Estimated by a model fitted to DFT

* trigonal titanium ditelluride (0001) on a tetragonal Nb₃B₂(100) substrate: ML-r²SCAN+rVV10 work of interfacial separation 1.76 J/m^2
* cubic aluminum(100) on a rhombohedral aluminum fluoride (112̄0) substrate: ML-r²SCAN+rVV10 (remark: this method failed a lab check: work of separation) work of interfacial separation 0.23 J/m^2
* hexagonal hafnium(101̄1) on a cubic aluminum arsenide (100) substrate: ML-r²SCAN+rVV10 (remark: this method failed a lab check: work of separation) work of interfacial separation 2.78 J/m^2
* orthorhombic platinum silicide (101) on an orthorhombic gallium(001) substrate: ML-r²SCAN+rVV10 work of interfacial separation 2.06 J/m^2